Estimated by a model fitted to DFT

| compound | method | remark | work of separation [J m⁻²] |
|---|---|---|---|
| Im-3m Na(110) on Fm-3m NaF(100) | ML-estimated r²SCAN+rVV10 | this method failed a lab check: work of separation | 0.2 |